Neural-network predictions for materials that may not exist (not first-principles results):

With ML-DFT-r2SCAN, we obtain for Zn and La on each other's sites in La4Zn2N (Fd-3m) (charge: 0) an energy required to interchange two atoms on nearby lattice sites of 2.38 eV.

With ML-r2SCAN+U, we obtain for the Sb_Mg + Mg_Sb antisite pair in SbMgO<sub>3</sub> (P-1) (charge: 0) an energy required to interchange two atoms on nearby lattice sites of 1.77 eV.

With ML-DFT-r2SCAN, we obtain for the Co_Ni + Ni_Co antisite pair in TaGa<sub>2</sub>Co<sub>3</sub>Ni<sub>9</sub> (Amm2) (charge: 0) an energy required to interchange two atoms on nearby lattice sites of -0.17 eV.

With ML-DFT-r2SCAN, we obtain for the Ba_P + P_Ba antisite pair in Ba<sub>2</sub>P<sub>5</sub>O<sub>9</sub> (P4/mmm) (charge: 0) an energy required to interchange two atoms on nearby lattice sites of 4.59 eV.

Calculations on the Mg_Zr + Zr_Mg antisite pair in MgScZr<sub>2</sub>In<sub>4</sub> (Imma) (charge: 0) with ML-DFT-r2SCAN yield an energy required to interchange two atoms on nearby lattice sites of 0.30 eV.

Calculations on the Si_Ru + Ru_Si antisite pair in LaRu<sub>2</sub>Si<sub>2</sub> (I4/mmm) (charge: 0) with ML-DFT-r2SCAN yield an energy required to interchange two atoms on nearby lattice sites of 3.70 eV.

Calculations on the S_Cs + Cs_S antisite pair in CsCuGeS<sub>4</sub> (P4<sub>2</sub>/mnm) (charge: 0) with ML-r2SCAN+rVV10 yield an energy required to interchange two atoms on nearby lattice sites of 2.93 eV.

Calculations on the N_O + O_N antisite pair in Y<sub>4</sub>HfTi<sub>2</sub>CN<sub>4</sub>O<sub>8</sub> (I222) (charge: 0) with ML-DFT-r2SCAN yield an energy required to interchange two atoms on nearby lattice sites of 1.28 eV.

Calculations on the Cu_Pd + Pd_Cu antisite pair in L12 Pd<sub>3</sub>Cu (charge: 0) with ML-DFT-r2SCAN yield an energy required to interchange two atoms on nearby lattice sites of 0.17 eV.

With ML-DFT-r2SCAN, we obtain for the Ga_Cr + Cr_Ga antisite pair in Cr<sub>4</sub>Ga<sub>11</sub> (P-1) (charge: 0) an energy required to interchange two atoms on nearby lattice sites of 1.44 eV.

With ML-DFT-r2SCAN, we obtain for the Si_Ge + Ge_Si antisite pair in GeSi<sub>2</sub>O<sub>2</sub> (C2) (charge: 0) an energy required to interchange two atoms on nearby lattice sites of 0.93 eV.

Calculations on the Sb_In + In_Sb antisite pair in Ba<sub>2</sub>SbInS<sub>5</sub> (I4<sub>1</sub>/amd) (charge: 0) with ML-r2SCAN+rVV10 yield an energy required to interchange two atoms on nearby lattice sites of 1.06 eV.

Calculations on Mg and Co on each other's sites in MgCoMnF6 (P-31c) (charge: 0) with ML-r2SCAN+U yield an energy required to interchange two atoms on nearby lattice sites of 0.11 eV.

Calculations on H and La on each other's sites in La2N3H3 (P-1) (charge: 0) with ML-DFT-r2SCAN yield an energy required to interchange two atoms on nearby lattice sites of 3.68 eV.

Calculations on the Pt_Mn + Mn_Pt antisite pair in Mn<sub>4</sub>Pd<sub>3</sub>Pt (R-3) (charge: 0) with ML-DFT-r2SCAN yield an energy required to interchange two atoms on nearby lattice sites of 0.66 eV.

Calculations on the Fe_N + N_Fe antisite pair in Hf<sub>4</sub>Fe<sub>3</sub>N (P4/mmm) (charge: 0) with ML-DFT-r2SCAN yield an energy required to interchange two atoms on nearby lattice sites of 2.36 eV.